Surrogate-model predictions

At the ML-estimated r2SCAN level, mobile interstitial Ca, q = +2 in SiC (4H) shows a migration energy of 2.42 eV.
According to ML-r2SCAN, the 0 state of C in interstitial configuration in ZrO2 (P21/c) (monoclinic) has a long-range migration barrier of 2.02 eV.